Surrogate-model predictions

* rutile TiO2, nearest-neighbour pair of substitutional Fe on the Ti site and In on the Ti sublattice: estimated HSE06 binding energy for E_F pinned at the host's own trapped hole's level 0.27 eV
* HfO2 (Pca21), interstitial Cr atom in charge state +6, polar orthorhombic: surrogate r2SCAN energy barrier for diffusion (excluding formation) 2.34 eV
* wurtzite AlN, Si_Al-Co_i pair: ML-HSE06 binding energy in the neutral charge state 1.43 eV
* θ-Al2O3, Li_Al substitutional defect next to an interstitial H atom: ML-HSE06 (remark: shallow levels aren't counted) ε(0/-1) above the valence band maximum 1.07 eV